Estimates from a network trained on simulations for real and hypothetical materials (not first-principles results).

| formula | space group | case | method | adsorption energy of atomic oxygen at the GGA-RPBE level [eV] |
|---|---|---|---|---|
| La3Y4ScGe12 | P4/nbm, #125 | (201) facet | ML-RPBE | -1.64 |